compound & symmetry & case & method & remark & result \\
\hline
NiIr$_3$Pd$_2$Ru$_3$ & R$\bar{3}$m & - & ML-r²SCAN & - & G 148 GPa \\
LiNO3 & R3m & - & ML-r²SCAN & - & clamped-ion dielectric permittivity ε(∞) 2.37 \\
P21/m ZrS3(001) on F-43m GaN(110) & - & - & ML-r²SCAN+rVV10 with HSE06 band edges & - & ΔE$_v$ (ZrS$_3$ relative to GaN) -0.55 eV \\
Si covered by a-Y$_{0.8}$Si$_{0.2}$O$_{1.6}$ & - & - & ML-r²SCAN with hybrid band edges & a learned potential made the glass; this method failed a lab check & CBO (Y$_{0.8}$Si$_{0.2}$O$_{1.6}$ relative to Si) 1.96 eV \\
ML PtS$_2$/TiTe$_2$ interface & - & - & ML-r²SCAN+rVV10 & - & ideal work of separation (unrelaxed) 0.27 J m-2 \\
Sc in Ti at 600 K & - & - & ML-r²SCAN & - & grain boundary segregation free energy -0.11 eV \\
rhombohedral KLaTe$_2$(10$\bar{1}$4) grown on cubic RuGe(110) & - & - & ML-r²SCAN+rVV10 with HSE06 band edges & - & ΔE$_v$ (KLaTe$_2$ relative to RuGe) -0.84 eV \\
Li16Al16TeSe7S24 & R-3m & - & ML-r²SCAN+rVV10 & - & estimated electronic band gap 2.61 eV \\
La$_6$Mn$_4$Si$_3$Ge$_2$Pt$_3$O$_{30}$ & C2/m & - & ML-HSE & - & estimated electronic band gap 2.28 eV \\
Ba$_3$SrLa$_8$Cl$_{32}$ & P1 & - & ML-PBE0 & - & static dielectric constant 11.1 \\
Y$_2$TaMnSi$_2$ & P$\bar{4}$m2 & (001) face & ML-r²SCAN & - & γ$_{surf}$ 0.92 J m-2 \\
famatinite-type Cu$_3$AsSe$_4$ & - & $\mathrm{Cu_{i}}$ diffusion, path: the easiest & ML-r²SCAN on a learned potential's paths & - & migration energy barrier 0.17 eV \\
hexagonal WC(11$\bar{2}$0)/tetragonal Ca$_4$Bi$_2$O(001) stack & - & - & ML-r²SCAN+rVV10 with HSE06 band edges & this method failed a lab check & Schottky barrier Φ$_n$ 0.67 eV \\
Sr$_2$Fe$_2$Zn & C2/c & - & ML-r²SCAN & - & estimated electronic band gap 0.00 eV \\
InSe(0001) (P$\bar{6}$m2) grown on cubic BaSe(100), fit 2 & - & - & ML-r²SCAN+rVV10 with HSE06 band edges & - & ΔE$_v$ (InSe relative to BaSe) -0.61 eV \\
C$_9$H$_{17}$NO$_2$ & P$\bar{1}$ & (01$\bar{1}$) face, from the bulk band edges & ML-r²SCAN+rVV10 & - & IP 5.44 eV \\
Mn & P6$_3$/mmc & dilute Zr impurity & ML-r²SCAN & - & solution energy relative to the elemental solute 0.12 eV \\
Ti$_2$Cr$_2$C$_3$ & R$\bar{3}$m & - & ML-GGA-PBEsol & - & bulk modulus K 239 GPa \\
CuPdSe$_4$Br$_{12}$ & Cc & - & ML-r²SCAN+rVV10 & - & conduction-band effective mass 7.7 m₀ \\
BaAg2Se2 & Pnma & Ag on Ba's site & ML-r²SCAN with HSE06 band edges & further charges may be stable & acceptor level (0/-) above E$_v$ 0.02 eV \\
Na$_5$YW$_4$O$_{16}$ & I4$_1$/a & - & ML-r²SCAN & without LO-TO splitting & highest phonon wavenumber at q = 0 (without LO–TO splitting) 969 cm⁻¹ \\
H2NaPO4 & P21/m & - & ML-r²SCAN & - & conduction-band effective mass 0.51 m₀ \\
S in Al at 500 K & - & - & ML-r²SCAN & - & grain boundary segregation free energy -1.07 eV \\
TiO$_2$(110) (P4$_2$/mnm) grown on cubic BeS(111)A, fit 3 & - & - & ML-r²SCAN+rVV10 with HSE06 band edges & - & ΔE$_v$ (TiO$_2$ relative to BeS) -1.74 eV \\
amorphous Se-Ga-S (9 at.% Ga and 9 at.% S, balance Se) & - & - & an ML model of a learned potential & - & mass density (ρ) 4.02 g/cm³ \\
Zn$_2$HfTiN$_4$ & Pc & (010) face & ML-GGA-PBEsol & - & IP 4.58 eV \\
Cs2Ga2P3O8F7 & Aea2 & - & ML-r²SCAN+U & - & valence-band hole effective mass 13.6 m₀ \\
Sr$_4$Hf$_6$MgV$_8$Ni & P4/mmm & - & ML-r²SCAN & - & Drude plasma frequency 2.14 eV \\
Gd$_6$SnPtO$_{13}$ & I4/m & - & ML-r²SCAN & - & estimated electronic band gap 2.43 eV \\
KLuSnSe3 & P21/m & - & ML-HSE & - & estimated electronic band gap 1.67 eV \\
Rh$_2$IrPd & R$\bar{3}$m & - & ML-r²SCAN & - & Drude plasma frequency 7.53 eV \\
amorphous Zr-Ti-Hf-Si-O (cation ratio Zr:Ti:Hf:Si = 57:21:14:8) & - & - & ML-r²SCAN+rVV10 & a learned potential made the glass & modulus of elasticity 132 GPa \\